According to ML-r2SCAN+rVV10, monolayer WSe2 on Ti(0001) has a unrelaxed work of separation of 1.61 J/m². At the ML-r2SCAN+rVV10 level, the zinc(10-10)/MoSi2N4 monolayer contact shows a unrelaxed work of separation of 0.34 J/m². At the ML-r2SCAN+rVV10 level, the molybdenum(110)/hafnium disulfide monolayer contact shows a unrelaxed work of separation of 2.07 J/m². According to ML-r2SCAN+rVV10, monolayer SnO on Zn(0001) has a unrelaxed work of separation of 0.40 J/m². At the ML-r2SCAN+rVV10 level, the iron(110)/gallium telluride monolayer contact shows a unrelaxed work of separation of 1.20 J/m². According to ML-r2SCAN+rVV10, the gold(100)/platinum ditelluride monolayer contact has a unrelaxed work of separation of 1.06 J/m². At the ML-r2SCAN+rVV10 level, the copper(111)/tungsten disulfide monolayer contact shows a unrelaxed work of separation of 0.83 J/m². At the ML-r2SCAN+rVV10 level, the tantalum(110)/germanium selenide monolayer contact shows a unrelaxed work of separation of 4.73 J/m². At the ML-r2SCAN+rVV10 level, the gold(110)/lead iodide monolayer contact shows a unrelaxed work of separation of 0.48 J/m². At the ML-r2SCAN+rVV10 level, the PdBi2/WSSe monolayer (Se side down) contact shows a unrelaxed work of separation of 0.33 J/m². According to ML-r2SCAN+rVV10, the Nb2CS2/molybdenum diselenide monolayer contact has a unrelaxed work of separation of 0.37 J/m². At the ML-r2SCAN+rVV10 level, the tantalum diselenide/gallium(II) sulfide monolayer contact shows a unrelaxed work of separation of 0.25 J/m². At the ML-r2SCAN+rVV10 level, the nickel disilicide (111)/germanium selenide monolayer contact shows a unrelaxed work of separation of 1.09 J/m². According to ML-r2SCAN+rVV10, the cobalt disilicide (111)/antimony telluride monolayer contact has a unrelaxed work of separation of 0.66 J/m².